Estimated by a model fitted to DFT

Within ML-estimated hybrid DFT (HSE06), a C_i-Li_Zn pair in zinc-blende ZnSe is found to have a pair binding energy for E_F at midgap (> 0 is attractive) of 0.41 eV. The complex formed by the vanadium interstitial and a magnesium substitutional on silicon in 4H-SiC was studied in estimated hybrid DFT (HSE06), where its pair binding energy for neutral pair from neutral constituents (> 0 is attractive) equals 4.77 eV. Within ML-estimated DFT (r2SCAN), migration of the calcium interstitial in ordered crystalline InGaZnO4 (charge state +2) is found to have a migration barrier of 1.18 eV. Within ML-estimated hybrid DFT (HSE06), a Zr_Sn-N_O pair in alpha-SnO is found to have a pair binding energy for E_F at the VBM (> 0 is attractive) of 0.21 eV. Within surrogate hybrid DFT (HSE06), Nb on Mo's site next to Nb on Mo's site in 2H-MoS2 in P63/mmc is found to have a pair binding energy for Nb_Mo^{-1} + Nb_Mo^{-1} ⇌ (Nb_Mo-Nb_Mo)^{-2} (> 0 is attractive) of -0.53 eV. Within ML-hybrid DFT (HSE06), a Sc_Zr-In_Zr pair in m-ZrO2 (remark: shallow levels aren't counted) is found to have a (0/-2) level relative to the valence band maximum of 1.17 eV. Within ML-predicted hybrid DFT (HSE06), a H_i-Va_Si pair in quartz (SiO2) in P3_221 is found to have a pair binding energy for neutral pair from neutral constituents (> 0 is attractive) of 4.84 eV. Within ML-predicted hybrid DFT (HSE06), Li on Si's site next to S on N's site in Si2N2O in Cmc21 (remark: shallow levels aren't counted) is found to have a (-1/-2) level relative to the valence band maximum of 2.61 eV. A C_i-Be_i pair in tetragonal GeO2 was studied in ML-estimated hybrid DFT (HSE06), where its pair binding energy for neutral pair from neutral constituents (> 0 is attractive) equals 1.99 eV. Within ML-estimated hybrid DFT (HSE06), a Ni_i-Cu_i pair in c-Si (remark: shallow levels aren't counted) is found to have a (+1/0) level relative to the valence band maximum of 0.97 eV. A Mn_i-Sn_Ge pair in diamond-cubic Ge in Fd-3m was studied in surrogate hybrid DFT (HSE06), where its pair binding energy for Sn_Ge^{0} + Mn_i^{0} ⇌ (Sn_Ge-Mn_i)^{0} (> 0 is attractive) equals 0.07 eV. La on Hf's site next to Li on Hf's site in HfO2 in Pca21 was studied in ML-estimated hybrid DFT (HSE06), where its pair binding energy for E_F at the CBM (> 0 is attractive) equals -0.15 eV. A Cu_Hf-Al_Zr pair in ordered Hf0.5Zr0.5O2 in Pc (alloy with ordered site occupancy) was studied in surrogate hybrid DFT (HSE06) (remark: shallow levels aren't counted), where its (-3/-4) level relative to the valence band maximum equals 3.06 eV. Within ML-hybrid DFT (HSE06), C on Ga's site next to N on O's site in beta-Ga2O3 in C2/m (remark: shallow levels aren't counted) is found to have a (+2/+1) level's depth below the conduction band minimum of 2.39 eV. Within estimated hybrid DFT (HSE06), a Hf_In-Be_In pair in bixbyite In2O3 in Ia-3 (remark: shallow levels aren't counted) is found to have a (+1/0) level relative to the valence band maximum of 0.82 eV. A Ge_Si-Ga_N pair in beta-Si3N4 was studied in ML-estimated hybrid DFT (HSE06), where its pair binding energy for Ga_N^{-1} + Ge_Si^{0} ⇌ (Ga_N-Ge_Si)^{-1} (> 0 is attractive) equals 0.89 eV.